Predictions of a model fitted to DFT for known or invented materials:

compound, space group, method, shear modulus [GPa]
trigonal Ba2C6Ru, P-3m1, ML-r²SCAN, 42.1